Machine-learning estimates, not calculations

Calculations on PdCoO2(0001) on top of SrHg(100) with ML-r2SCAN+rVV10 yield a work of separation of 4.61 J m⁻². Calculations on Mo(110) on GaPO4(01−12) (berlinite structure) with ML-r2SCAN+rVV10 (remark: this method failed a lab check: a work of adhesion's change between two substrates) yield a work of separation of 1.77 J m⁻². With ML-r2SCAN+rVV10, we obtain for Co2MnAl(100) on top of FeCo(110) a work of separation of 4.9 J m⁻². Calculations on Fd-3m YNi2(110) on P3121 AlAsO4(01-12) with ML-r2SCAN+rVV10 (remark: this method failed a lab check: work of separation) yield a work of separation of 3.08 J m⁻².